Crystal & Symmetry & Theory & Estimated band gap [eV] \\
\hline
CdCu2Sb2 & #139 & ML-DFT (r2SCAN) & 0.0 \\
Sc4Ir3In & #123 & ML-DFT (r2SCAN) & 0.0 \\